Surrogate-model predictions

crystal & theory & remark & work of separation (WoS) [J/m²] \\
\hline
P4/nmm LaOCl(001) on P-42m AgIn5Se8(001) & ML-predicted r2SCAN+rVV10 & - & 0.41 \\
LaH$_{2}$(110)/ZnSnP$_{2}$(110) interface & ML-predicted r2SCAN+rVV10 & this method failed a lab check: work of separation & 2.06 \\
Fm-3m NdS(100) on P4/mmm BaNb4O6(001) & ML-predicted r2SCAN+rVV10 & - & 2.14 \\
Zr$_{5}$Al$_{3}$C(0001)/Ag(100) interface & ML-predicted r2SCAN+rVV10 & - & 2.55 \\
NiSi$_{2}$(111)/NiSb(10$\bar{1}$0) interface & ML-predicted r2SCAN+rVV10 & - & 1.27 \\
TaC(100)/TaTe$_{4}$(100) interface & ML-predicted r2SCAN+rVV10 & - & 0.76 \\
Co$_{2}$FeAl(100)/Sb$_{2}$Se$_{3}$(100) interface & ML-predicted r2SCAN+rVV10 & this method failed a lab check: work of separation & 2.52 \\
Ti$_{2}$GaC(0001)/YGa$_{2}$(10$\bar{1}$1) interface & ML-predicted r2SCAN+rVV10 & - & 3.32 \\
CoGa(111)/Cr(110) interface & ML-predicted r2SCAN+rVV10 & - & 4.51 \\
CuAu$_{3}$(111)/K$_{2}$Te(111) interface & ML-predicted r2SCAN+rVV10 & this method failed a lab check: work of separation & 0.57 \\
R-3m Bi(01-12) on P4/mmm PdHg(101) & ML-predicted r2SCAN+rVV10 & - & 1.34 \\
HfB$_{12}$(100)/4H SiC(11$\bar{2}$0) interface & ML-predicted r2SCAN+rVV10 & this method failed a lab check: work of separation & 3.88 \\
CaPtF$_{6}$(01$\bar{1}$2)/Ag$_{2}$SeO$_{4}$(001) interface & ML-predicted r2SCAN+rVV10 & - & 0.61 \\
Ni$_{3}$S$_{2}$(10$\bar{1}$1)/Nb$_{2}$Se$_{9}$(001) interface & ML-predicted r2SCAN+rVV10 & this method failed a lab check: work of separation & 0.79 \\
Pm-3m TbZn(111) on Fm-3m Al(111) & ML-predicted r2SCAN+rVV10 & - & 2.33 \\
Ho(10$\bar{1}$1)/CaF$_{2}$(111) interface & ML-predicted r2SCAN+rVV10 & this method failed a lab check: work of separation & 0.81 \\